Approximate values from a learned model for known or invented materials (not first-principles results)

Sc3FePt3 [R-3] | ML-r²SCAN | plasmonic FOM (−Re ε/Im ε) at 633 nm: 0.18
Mo2Si5In [Pbam] | ML-r²SCAN | plasmonic FOM (−Re ε/Im ε) at 633 nm: 0.05